Estimated by a model fitted to DFT

{"compound": "zinc-blende GaP", "system": "nearest-neighbour pair of Sr at a site normally held by Ga and Hf substituting for Ga", "method": "ML-estimated HSE06", "fixed-charge binding energy for Hf_Ga(+1) + Sr_Ga(0) → Hf_Ga–Sr_Ga(+1) [eV]": 0.19}
{"compound": "polar orthorhombic HfO2", "system": "one Na atom in an interstitial position paired with the Na-on-Hf substitution at nearest-neighbour distance", "method": "ML-HSE06", "binding energy (positive if they attract) (Na_Hf(-1) + Na_i(+1) → Na_Hf–Na_i(0)) [eV]": 0.72}
{"compound": "2H-MoS2", "space_group": "P63/mmc", "system": "F at an interstitial site paired with Li on the Mo sublattice at nearest-neighbour distance", "method": "surrogate HSE06", "binding energy of the 0 complex [eV]": 1.17}
{"compound": "ZB GaAs", "system": "nearest-neighbour pair of the Si_Ga substitutional defect and Sc substituting for Ga", "method": "ML-predicted HSE06", "complex binding energy, Sc_Ga(0) + Si_Ga(+1) → Sc_Ga–Si_Ga(+1) [eV]": 0.03}
{"compound": "CuAu-I ordered InGaAs2", "system": "Al_In-H_i pair, an ordered alloy", "method": "ML-estimated HSE06", "E_B (neutral) [eV]": 0.07}
{"compound": "monoclinic ZrO2", "system": "As atom occupying an O site next to a Ge_Zr substitution", "method": "surrogate HSE06", "binding energy (positive if they attract) (As_O(+7) + Ge_Zr(0) → As_O–Ge_Zr(+7)) [eV]": 1.46}
{"compound": "wurtzite AlN", "system": "N_i defect immediately neighbouring the Fe_Al substitutional defect", "method": "surrogate HSE06", "binding energy (attraction positive) for Fe_Al(0) + N_i(-1) → Fe_Al–N_i(-1) [eV]": 0.95}
{"compound": "wurtzite GaN", "system": "nearest-neighbor pair of an extra, interstitial copper atom and yttrium substituting for gallium", "method": "ML-estimated HSE06", "fixed-charge binding energy (q = +1) [eV]": 0.28}
{"compound": "diamond-cubic Ge", "system": "Cd on Ge's site next to Fe on Ge's site", "method": "estimated HSE06", "binding energy (positive if they attract) (Cd_Ge(-2) + Fe_Ge(0) + 2 h⁺ → Cd_Ge–Fe_Ge(0)) [eV]": 0.43}
{"compound": "α-quartz SiO2", "system": "C on O's site next to Sr on Si's site", "method": "ML-estimated HSE06", "reaction energy gain for C_O(0) + Sr_Si(0) → C_O–Sr_Si(0) [eV]": 4.94}
{"compound": "Si-I", "system": "Cu_i-N_i complex", "method": "estimated HSE06", "binding energy of the neutral pair [eV]": 1.65}
{"compound": "bixbyite In2O3", "space_group": "Ia-3", "system": "Li on the In site beside Ca substituting for In", "method": "ML-HSE06", "stabilization energy of the pair in Ca_In(-1) + Li_In(0) → Ca_In–Li_In(-1) [eV]": 0.73}
{"compound": "wurtzite BeO", "system": "first-neighbour pair formed by an empty O lattice site and the W-on-Be substitution", "method": "estimated HSE06", "charge-neutral pair binding energy [eV]": 3.24}
{"compound": "hexagonal La2O3", "system": "In in place of one La atom beside Al substituting for La", "method": "ML-HSE06", "binding energy associated with Al_La(0) + In_La(0) → Al_La–In_La(0) [eV]": 0.23}
{"compound": "InGaZnO4", "space_group": "P2/m", "system": "La replacing a Ga atom next to Li on the Zn site, an ordered alloy", "method": "estimated HSE06", "binding energy for all-neutral constituents [eV]": 0.41}
{"compound": "alpha-Al2O3", "space_group": "R-3c", "system": "Re on Al's site next to Ti on Al's site", "method": "estimated HSE06", "Fermi-level-dependent binding energy at the valence band's top [eV]": -1.96}
{"compound": "4H-SiC", "system": "Pt at a Si site next to a N_i interstitial", "method": "ML-estimated HSE06", "binding energy of the -3 complex [eV]": 0.35}
{"compound": "sphalerite ZnSe", "system": "nearest-neighbour pair of one K atom in an interstitial position and a vacant Zn site", "method": "ML-HSE06", "binding energy (positive if they attract) (v_Zn(-2) + K_i(+1) → v_Zn–K_i(-1)) [eV]": 1.37}
{"compound": "hafnon, HfSiO4", "system": "substitutional Sn on the Si site immediately neighbouring P occupying one Si site", "method": "ML-estimated HSE06", "binding energy (attraction positive) for P_Si(-1) + Sn_Si(-2) → P_Si–Sn_Si(-3) [eV]": 0.18}
{"compound": "wurtzite ZnO", "system": "Ge_Zn-Na_i complex", "method": "surrogate HSE06", "charge-neutral pair binding energy [eV]": 0.08}
{"compound": "diamond", "system": "nearest-neighbor pair of interstitial F and substitutional Pd on the C sublattice", "method": "estimated HSE06", "binding energy for Pd_C(0) + F_i(-1) → Pd_C–F_i(-1) [eV]": 1.33}
{"compound": "cubic Y2O3", "system": "Sn_Y-Zr_Y pair", "method": "ML-HSE06", "energy lowering upon pairing, Sn_Y(-1) + Zr_Y(0) → Sn_Y–Zr_Y(-1) [eV]": 0.49}
{"compound": "rutile titanium(IV) oxide", "system": "substitutional P on the Ti site adjacent to a vanadium interstitial defect", "method": "estimated HSE06", "binding energy E_b for P_Ti (q = 0) + vanadiumᵢ (q = 0) -> (P_Ti–vanadiumᵢ) (q = 0) (isolated defects minus complex) [eV]": 0.84}
{"compound": "quartz-type GeO2", "system": "Y occupying one Ge site directly beside Cd at a site normally held by Ge", "method": "ML-HSE06", "binding energy for Cd_Ge(-2) + Y_Ge(-1) → Cd_Ge–Y_Ge(-3) [eV]": -1.3}